# Estimates from a network trained on simulations for materials that may not exist (not first-principles results)

HfN on Si(110), with segregated As
functional: ML-r²SCAN
energy per unit interface area: 1.19 J m-2

Ca3Mn4Ge3O12Se (P-43n, no. 218)
functional: ML-r²SCAN+U
estimated Eg: 2.65 eV